Surrogate-model predictions for possibly hypothetical materials:

## BeYCuTe3 (space group Pnma), T = 300 K
ML-DFT-r2SCAN results
lattice thermal conductivity κ_pure of isotopically pure material: 1.76 W/m-K

## LiGdMnO3 (space group Cmcm), T = 300 K
ML-r2SCAN+U results
lattice thermal conductivity κ_pure of isotopically pure material: 6.0 W/m-K

## BiHgO2Cl (space group P21/m)
ML-DFT-r2SCAN results
average lattice thermal conductivity κL at 300 K without isotope scattering (Boltzmann transport equation, r2SCAN): 1.53 W/m-K

## Sr3CoGaO6 (space group C2/c), T = 300 K
ML-r2SCAN+U results
lattice thermal conductivity κ_pure of isotopically pure material: 4.8 W/m-K

## Be5Bi6O8Cl12 (space group Immm)
ML-DFT-r2SCAN results
average lattice thermal conductivity κL at 300 K without isotope scattering (Boltzmann transport equation, r2SCAN): 1.04 W/m-K

## LaInO3 (lanthanum indium oxide) (space group I41/amd), temperature: 300
ML-r2SCAN+rVV10 results
average lattice thermal conductivity κL at 300 K without isotope scattering (Boltzmann transport equation, r2SCAN): 5.3 W/m-K

## IBr (iodine(I) bromide) (space group Pnma), temperature: 300
ML-r2SCAN+rVV10 results
average lattice thermal conductivity κL at 300 K without isotope scattering (Boltzmann transport equation, r2SCAN): 0.65 W/m-K

## HP-rubidium triborate, T = 300 K
ML-DFT-r2SCAN results
lattice thermal conductivity κ_pure of isotopically pure material: 3.3 W/m-K

## AgMnAlTe3 (space group Cm), T = 300 K
ML-r2SCAN+rVV10 results
lattice thermal conductivity κ_pure of isotopically pure material: 2.04 W/m-K

## CsLiGd2S4 (space group Cmcm)
ML-r2SCAN+rVV10 results
average lattice thermal conductivity κL at 300 K without isotope scattering (Boltzmann transport equation, r2SCAN): 3.18 W/m-K

## AgMg2GaSe4 (space group Pmn21), temperature: 300
ML-DFT-r2SCAN results
average lattice thermal conductivity κL at 300 K without isotope scattering (Boltzmann transport equation, r2SCAN): 2.04 W/m-K

## Na2SeS2O2 (space group Fmm2), temperature: 300
ML-DFT-r2SCAN results
average lattice thermal conductivity κL at 300 K without isotope scattering (Boltzmann transport equation, r2SCAN): 1.00 W/m-K